ML-r2SCAN+rVV10 predicts that tetragonal Ag2GaAsSe4 (space group I-4, #82) has an electron effective mass m* of 0.5 m0. ML-r2SCAN+U+rVV10 predicts that trigonal LiHgAsF6 (space group P312, #149) has an electron effective mass m* of 0.7 m0. ML-r2SCAN+rVV10 gives rhombohedral AuCSeO3F3 (space group R-3, #148) an electron effective mass m* of 1.5 m0. ML-r2SCAN+rVV10 gives C10H5I2NO2 (space group P-1) an electron effective mass m* of 5 m0. ML-r2SCAN+U predicts that monoclinic BaGaSnO5 (space group C2/c, #15) has an electron effective mass m* of 3 m0. ML-DFT-r2SCAN gives Sr7Gd6TeF30 (space group R-3) an electron effective mass m* of 48 m0. ML-r2SCAN+rVV10 gives hexagonal CsCdSb (space group P6_3/mmc, #194) an electron effective mass m* of 0.08 m0. ML-r2SCAN+rVV10 gives monoclinic V2OF8 (space group P2/c, #13) an electron effective mass m* of 19 m0. ML-DFT-r2SCAN predicts that tetragonal Ba4ZnTiTa2O12 (space group P4/mmm, #123) has an electron effective mass m* of 0.9 m0. ML-DFT-r2SCAN gives triclinic CuMgGe3N5 (space group P-1, #2) an electron effective mass m* of 0.27 m0. ML-DFT-r2SCAN predicts that triclinic Rb2Ba12TcCl6F24 (space group P-1, #2) has an electron effective mass m* of 38 m0. ML-r2SCAN+rVV10 gives triclinic Ge3H10C6N2O2 (space group P1, #1) an electron effective mass m* of 2.3 m0. ML-DFT-r2SCAN predicts that monoclinic K2PtH2F8 (space group C2/m, #12) has an electron effective mass m* of 6 m0. ML-DFT-r2SCAN predicts that monoclinic KLiTiS3 (space group P2_1/m, #11) has an electron effective mass m* of 1.8 m0. ML-DFT-r2SCAN predicts that monoclinic KPd(SO4)2 (space group C2/m, #12) has an electron effective mass m* of 2.7 m0. ML-DFT-r2SCAN predicts that Rb2Li3GaO4 (space group Ibam) has an electron effective mass m* of 0.4 m0. ML-DFT-r2SCAN predicts that LiSr3BiO6 (space group C2/c) has an electron effective mass m* of 0.6 m0. ML-DFT-r2SCAN predicts that monoclinic RaV2O4(SO3)2·H2O (space group P2_1/c, #14) has an electron effective mass m* of 12 m0. ML-r2SCAN+U+rVV10 gives triclinic MoBrF3 (space group P-1, #2) an electron effective mass m* of 11 m0. ML-DFT-r2SCAN predicts that CaMg2Al6O12 (space group P-6) has an electron effective mass m* of 0.5 m0. ML-DFT-r2SCAN predicts that ScMg2VN4 (space group Pmn21) has an electron effective mass m* of 2.8 m0. ML-r2SCAN+rVV10 predicts that orthorhombic Rb4TlI5 (space group Immm, #71) has an electron effective mass m* of 0.6 m0. ML-r2SCAN+rVV10 gives monoclinic Ba2U2SnTe6 (space group C2/m, #12) an electron effective mass m* of 1.1 m0. ML-r2SCAN+U predicts that monoclinic Li4TaCoNi8O19 (space group P2_1, #4) has an electron effective mass m* of 3 m0. ML-r2SCAN+rVV10 gives monoclinic SeI3 (space group C2/m, #12) an electron effective mass m* of 0.7 m0. ML-r2SCAN+rVV10 predicts that orthorhombic InGeSiP (space group Pmn2_1, #31) has an electron effective mass m* of 0.25 m0. ML-DFT-r2SCAN gives orthorhombic Fe3Te2P20O55 (space group Pbcn, #60) an electron effective mass m* of 28 m0. ML-DFT-r2SCAN predicts that tetragonal Sc2Ti2O5S2 (space group I4/mmm, #139) has an electron effective mass m* of 0.9 m0. ML-DFT-r2SCAN predicts that Li4LaYNp2F16 (space group Pmmn) has an electron effective mass m* of 45 m0. ML-r2SCAN+rVV10 predicts that tetragonal CsGdS4 (space group P4/nbm, #125) has an electron effective mass m* of 0.8 m0. ML-r2SCAN+U gives Pd2In2O7 pyrochlore an electron effective mass m* of 1.2 m0. ML-DFT-r2SCAN predicts that cubic SrCu3Zr4O12 (space group Im-3, #204) has an electron effective mass m* of 5 m0.